To the reader: each result here is what a machine-learned model estimates the named functional would give, not a calculation or measurement. Some random noise has been added.

If ML-predicted HSE06 is used for an interstitial Li atom directly beside the Pd interstitial in Si2N2O (Cmc21), the resulting complex binding energy (sum of the two neutral formation energies minus that of the neutral pair) is about 1.8 eV.
This section concerns the Co(0001)/N-ended MoN(11-20) (δ-MoN structure) boundary decorated with H at 1/2 monolayer coverage (remark: not checked against measurements), whose relaxed interfacial work of separation in ML-predicted r2SCAN is about 1.4 J/m².
We consider TiO2 (I41/amd) containing the La_Ti substitutional defect and the Ti monovacancy as nearest neighbours, for which the ML-predicted HSE06 binding energy (cost of moving the two defects far apart, all species neutral) is 1.1 eV.
When a substitutional In atom at an interface site in the Al/SiGe(001) stack (remark: an idealized interface) is treated with ML-predicted r2SCAN, the segregation energy (energy change on moving the dopant from inside the semiconductor to its most stable interface site) is about -0.7 eV.
The ML-predicted r2SCAN data give the relaxed interfacial work of separation for the RuAl(110)/CaF2(110) (fluorite structure) interface with S at 0.25 monolayer coverage (remark: not checked against measurements) as 0.2 J/m².
The ML-predicted r2SCAN number for the segregation energy (best interface site versus semiconductor bulk, negative values favour pile-up) of substitutional Se on the Si site at the interface between YGa and Si(111) (remark: an idealized interface) is -4.43 eV.
Our ML-predicted HSE06 estimate of the defect binding energy (pair and separate parts all uncharged, positive means bound) for substitutional Mo on the C site and W at an interstitial site side by side in C is about 5.04 eV.
Modelling the Ru(0001)/β-silicon nitride-type Si3N4(10-10) junction incorporating 1.0e15 atoms/cm² of O (remark: this method failed its lab check) with ML-predicted r2SCAN+rVV10, one finds that the relaxed separation work (lower of the values for leaving the impurity on the film or on the substrate) is about 2.0 J/m2.
If you need the work of separation (relaxed, with the impurity staying on whichever surface gives the lower energy) for FeSi-type CoSi(001) covered first with a sheet density of 8.4e14 N atoms per cm² and then with Sb(0001) (remark: not checked against measurements), ML-predicted r2SCAN gives 0.1 J/m².
At the ML-predicted r2SCAN level, the interface segregation energy (referenced to the dopant inside the semiconductor, negative if the best interface site attracts it) for interstitial vanadium in the interfacial region of Nb5Si3/Ge(001) (remark: an idealized interface) is -3.5 eV.
